Ca2PtO4(1 0 0) surface [Imma] (from the bulk band edges) was studied in ML-r2SCAN, where its ionization potential equals 4.03 eV.

Within ML-HSE06 with spin–orbit coupling, the interface of InGaP (87.5% In) with HgMgS (12.5% Hg), (001) orientation, at the in-plane lattice constant of GaAs (remark: this method failed a lab check) is found to have a hole barrier from the first layer into the second of 1.67 eV.